Compound, Space group, Theory, Valence spin splitting coefficient α [eV Å]
monoclinic C12H6O4W4, "P21/c, no. 14", ML-r2SCAN + SOC, 0.0000
monoclinic As1 Ba3 Sb1, "P21/c, no. 14", ML-r2SCAN + SOC, 0.0000
C6H8Br2N4, C2/c, ML-r2SCAN + SOC, 0.0000
monoclinic ordered Bi2Te0.5S2.5, "C2/m, no. 12", ML-r2SCAN + SOC, 0.0000
monoclinic Cd1 Na3 Sb1 Se4, "P21/c, no. 14", ML-r2SCAN + SOC, 0.0000
orthorhombic Ho4 S4 Te3, "Pbcn, no. 60", ML-r2SCAN + SOC, 0.0000
Sr3InAs3, Pna21, ML-r2SCAN + SOC, 0.1165
TlPaF6, R-3, ML-r2SCAN + SOC, 0.0000
monoclinic C22H42Cl4N4Pd, "C2/m, no. 12", ML-r2SCAN + SOC, 0.0000
rhombohedral Be1 C1 N2, "R-3m, no. 166", ML-r2SCAN + SOC, 0.0000
BaFe4S7, Pmn21, ML-r2SCAN + SOC, 0.0661
BaCe(PO4)2, Cmcm, ML-r2SCAN + SOC, 0.0000
rhombohedral In1 Lu3 O6, "R3m, no. 160", ML-r2SCAN + SOC, 0.1149
rhombohedral Ca2 N4 Sn1 Zr1, "R-3m, no. 166", ML-r2SCAN + SOC, 0.0000
orthorhombic Ca5 N5 Nb1, "Pbcm, no. 57", ML-r2SCAN + SOC, 0.0000
triclinic C7H17NO7Te, "P-1, no. 2", ML-r2SCAN + SOC, 0.0000